Estimated by a model fitted to DFT

When As substituting for Si next to interstitial H in zircon (ZrSiO4) is calculated with ML-predicted HSE06, the neutral complex dissociation energy is 3.35 eV.
When C at a Si site paired with C on the Si site in β-Si3N4 is calculated with ML-estimated HSE06, the fixed-charge binding energy for C_Si(0) + C_Si(0) → C_Si–C_Si(0) is 0.48 eV.
When Ca on B's site next to a vacancy of B in h-BN is calculated with surrogate HSE06 (remark: shallow levels aren't counted), the ε(+1/0) referenced to the valence band edge is 1.31 eV.
We ran ML-HSE06 on the nearest-neighbour pair of Ta on the Be sublattice and Li at an interstitial site in α-BeO and found that its fixed-charge binding energy for Ta_Be(+3) + Li_i(+1) → Ta_Be–Li_i(+4) is -1.93 eV.
We ran estimated r2SCAN on Ar on interstitial sites [+2] in InP (zinc-blende) and found that its kinetic barrier to long-range diffusion is 1.34 eV.
When the As_Se-Sn_Zn pair in zinc-blende ZnSe is calculated with ML-predicted HSE06, the energy released by the reaction As_Se(-1) + Sn_Zn(0) → As_Se–Sn_Zn(-1) is 0.42 eV.
We ran ML-predicted HSE06 on B on Ga's site next to interstitial Cr in wurtzite GaN (remark: shallow levels aren't counted) and found that its location of ε(+3/+2) above the valence band edge is 0.64 eV.
We ran ML-HSE06 on a complex of substitutional iron on the hafnium sublattice and silicon at a hafnium site in HfSiO4 (I41/amd) and found that its binding energy (positive if they attract) (Fe_Hf(+1) + Si_Hf(0) → Fe_Hf–Si_Hf(+1)) is 0.26 eV.